Output of a DFT surrogate for materials that may not exist (not calculations):

KSc(CO3)2 (space group R-3, no. 148), (22-43) face by ML-r²SCAN => ionization potential 6.35 eV